Estimated by a model fitted to DFT

According to ML-r2SCAN meta-GGA, diffusion of interstitial Fe in monoclinic HfO2 (neutral) has a migration barrier of 2.28 eV.